Estimates for ideal, clean interfaces

| compound | functional | ideal work of separation [J/m²] |
|---|---|---|
| CuBr(110) (F-43m)/NaInS2(10-14) (R-3m) stack | estimated r2SCAN+rVV10 | 0.5 |